Estimates for ideal, clean interfaces

Cr(110) (Im-3m)/ScAs(100) (Fm-3m) stack by surrogate r2SCAN+rVV10 → separation work 2.47 J/m²
Ta4N5(100) (I4/m)/Ca2GeO4(101) (Pnma) stack by surrogate r2SCAN+rVV10 (remark: this method failed a lab check: work of separation) → separation work 1.62 J/m²
KN3(112) (I4/mcm)/CdSiAs2(110) (I-42d) stack by surrogate r2SCAN+rVV10 → separation work 0.34 J/m²
P-3m1 ZrTe2(0001) on C2/m HgCdO2(100) by surrogate r2SCAN+rVV10 (remark: this method failed a lab check: work of separation) → separation work 0.44 J/m²
Sc5Si3(0001) (P63/mcm)/Ca(111) (Fm-3m) stack by surrogate r2SCAN+rVV10 → separation work 1.7 J/m²
HfTe3(001) (P21/m)/MgAl2O4(110) (Fd-3m) stack by surrogate r2SCAN+rVV10 (remark: this method failed a lab check: work of separation) → separation work 0.4 J/m²
YNi2(100) (Fd-3m)/Ti3O(10-11) (P-31c) stack by surrogate r2SCAN+rVV10 → separation work 3.74 J/m²
Ti3B4(001) (Immm)/PdTe(10-10) (P63/mmc) stack by surrogate r2SCAN+rVV10 → separation work 2.58 J/m²
GeO2(100) (P42/mnm)/InPS4(100) (I-4) stack by surrogate r2SCAN+rVV10 → separation work 0.21 J/m²
I4/mmm WSi2(001) on I4/m Nb5Te4(100) by surrogate r2SCAN+rVV10 → separation work 0.85 J/m²
Rb2Se(110) (Fm-3m)/La2O3(110) (Ia-3) stack by surrogate r2SCAN+rVV10 → separation work 0.76 J/m²
Pm-3m ThRh3(111) on Cmcm V2B3(010) by surrogate r2SCAN+rVV10 → separation work 4.33 J/m²